Calculated results with some random noise added

According to approximate DFT-HSE06, Hf_Zr-La_Zr in monoclinic zirconium oxide has an association energy for Hf_Zr (q = 0) + La_Zr (q = -1) → (Hf_Zr–La_Zr) (q = -1) (> 0 is attractive) of -0.08 eV.
According to approximate DFT-HSE06, Al_Ga-H_i in α-gallium(III) nitride has an association energy for Al_Ga (q = 0) + H_i (q = +1) → (Al_Ga–H_i) (q = +1) (> 0 is attractive) of 0.26 eV.
At the approximate DFT-HSE06 level, S_C-S_C in 4H-silicon carbide [P63mc, hexagonal] shows an association energy for S_C (q = 0) + S_C (q = 0) → (S_C–S_C) (q = 0) (> 0 is attractive) of 0.17 eV.
At the approximate DFT-HSE06 level, Ge_C-Ge_C in cubic diamond (carbon) shows a (+/0) level relative to the valence band maximum of 0.61 eV.
According to approximate DFT-HSE06, interstitial P diffusion in ordered zincblende Si0.5Ge0.5 [F-43m, cubic] (+1 charge state) has a migration energy (Em) for three-dimensional transport of 0.03 eV.
At the approximate DFT-HSE06 level, Mg_Hf-Mg_Hf in hafnium dioxide (HfO2) [Pca21, orthorhombic] (remark: the host may rearrange around Mg_Hf–Mg_Hf(0); the host may rearrange around Mg_Hf(0)) shows an association energy for neutral defects (> 0 is attractive) of 1.33 eV.
According to approximate DFT-HSE06, Li_Al-Mg_Al in 2H-aluminum nitride has a (2-/3-) level relative to the valence band maximum of 2.57 eV.
According to approximate DFT-HSE06, Ge_Si-P_Si in silicon-I has an association energy for neutral defects (> 0 is attractive) of 0.03 eV.